Task: estimate the ML-r²SCAN+rVV10 with HSE06 band edges result for Fm-3m SnF3(111)/P2/c YTaO4(001).
Answer: valence offset (film less substrate) 0.91 eV

Q: What does ML-r²SCAN+rVV10 with HSE06 band edges give for Pmc2_1 AlGaN2(010) [wurtzite (10-10)]/R-3c Pd6Ge5(10-11)?
A: The valence offset (film less substrate) is -1.34 eV.

Task: estimate the ML-r²SCAN+rVV10 with HSE06 band edges result for Pbca PdS2(001) on F-43m InAs(100).
Answer: valence offset (film less substrate) -0.32 eV

Q: What does ML-r²SCAN+rVV10 with HSE06 band edges give for I4/mmm SnF4(001) on P63/mmc BN(0001)?
A: The valence offset (film less substrate) is -4.89 eV.

Q: What does ML-r²SCAN+rVV10 with HSE06 band edges give for R-3m GeSb2Te4(0001)/P6_3mc AlN(10-10)?
A: The valence offset (film less substrate) is 1.87 eV.

Task: estimate the ML-r²SCAN+rVV10 with HSE06 band edges result for Cmcm CaPtO3(011) on I-42d AgAlS2(110).
Answer: valence offset (film less substrate) -0.28 eV

Task: estimate the ML-r²SCAN+rVV10 with HSE06 band edges result for P6_3/mmc WSe2(0001)/I4_1/a SrMoO4(001).
Answer: valence offset (film less substrate) 3.06 eV

Task: estimate the ML-r²SCAN+rVV10 with HSE06 band edges result for Fm-3m CdO(100) on R-3c Ba3W2O9(11-23).
Answer: valence offset (film less substrate) 1.46 eV

Q: What does ML-r²SCAN+rVV10 with HSE06 band edges give for Pmc21 ScAlN2(010) [wurtzite (10-10)] on Cmc21 Si2N2O(010)?
A: The valence offset (film less substrate) is 0.69 eV.

Q: What does ML-r²SCAN+rVV10 with HSE06 band edges give for R-3m KLaS2(10-14)/P6_3mc BeO(0001)A?
A: The valence offset (film less substrate) is 2.29 eV.

Task: estimate the ML-r²SCAN+rVV10 with HSE06 band edges result for P-4m2 CdZnTe2(112) [zincblende (110)] on F-43m BAs(110).
Answer: valence offset (film less substrate) -0.53 eV

Task: estimate the ML-r²SCAN+rVV10 with HSE06 band edges result for P-3m1 PtS2(0001)/P4_2/mnm TiO2(100).
Answer: valence offset (film less substrate) 2.40 eV